Formula, Method, Remark, E_form [eV atom⁻¹]
Al0.78Y0.22O1.5 glass, ML-DFT (r2SCAN), a learned potential made the glass, -3.27